Machine-learning estimates, not calculations

{"formula": "3C-SiC", "sg": "F-43m", "case": "interstitial Ni next to substitutional P on the Si site", "xc": "estimated HSE06", "binding energy (attraction positive) for P_Si(+1) + Ni_i(0) → P_Si–Ni_i(+1) [eV]": 0.06}
{"formula": "monoclinic HfO2", "case": "Ni on Hf's site next to Sc on Hf's site", "xc": "estimated HSE06", "binding energy of the pair in charge state -4 [eV]": -0.46}